Approximate values from a learned model for known or invented materials (not calculations)

With ML-r2SCAN, we obtain for the (11-22) surface of TiHf in P-6m2 a vacuum work function of 3.7 eV.

Calculations on Y2ScAl3O9 in R-3c with ML-r2SCAN yield an αV/3 at 300 K of 7 10⁻⁶/K.

Calculations on amorphous Si68Co25Ca7 with ML-r2SCAN (remark: a learned potential made the glass) yield a formation energy of -0.1 eV per atom.

Calculations on C₆H₁₀N₄O₄ in P1̄, No. 2 with ML-r²SCAN+rVV10 yield a formation energy of -0.4 eV per atom.

With ML-r²SCAN+rVV10, we obtain for 1L-GaS/Sc(0001) an unrelaxed work of separation W_sep of 6.0 J/m².

With ML-r2SCAN, we obtain for Na₂CuY₂ in R3̄m, No. 166 a predicted VBM–CBM gap of 0.0 eV.

Calculations on Y2MnC4 in P-1 with ML-r2SCAN (remark: without LO-TO splitting) yield a highest optical phonon frequency at Γ of 1501 cm^-1.

With ML-r2SCAN, we obtain for Si₆₁N₂₇C₁₂ glass (2.861 g/cm3) (remark: a learned potential made the glass) a static relative permittivity εr of 14.

Calculations on RbMnYSe₃ in P1̄, No. 2 with ML-r2SCAN yield an electron band mass of 2.3 mₑ.

Calculations on the (110) surface of In2Te2Se in Imm2 with ML-r2SCAN yield an E_ads(S) from r2SCAN of 0.2 eV.

With ML-r²SCAN+rVV10, we obtain for Sb(0001) on B-ended HfB2(0001) (aluminium diboride structure) (remark: this method failed a lab check) an interface separation energy of 1.4 J/m².

With ML-r²SCAN+rVV10, we obtain for the (102) surface of AlV3Bi2Sb7Pd in P4/nmm a surface energy γ of 0.9 J/m².